Estimates for ideal, clean interfaces

YGe$_3$(001) (Cmcm)/Y$_2$Si$_2$O$_7$(110) (C2/m) / ML-r2SCAN+rVV10 (remark: this method failed a lab check: work of separation) / interfacial work of separation: 0.97 J/m²
LaSn$_3$(100) (Pm$\bar{3}$m)/YAg(110) (Pm$\bar{3}$m) / ML-r2SCAN+rVV10 / interfacial work of separation: 2.03 J/m²
GaGeTe(0001) (R$\bar{3}$m)/SrWO$_4$(101) (I4$_1$/a) / ML-r2SCAN+rVV10 / interfacial work of separation: 0.3 J/m²
YPt$_3$(111) (Pm$\bar{3}$m)/B$_6$P(0001) (R$\bar{3}$m) / ML-r2SCAN+rVV10 (remark: this method failed a lab check: work of separation) / interfacial work of separation: 4.01 J/m²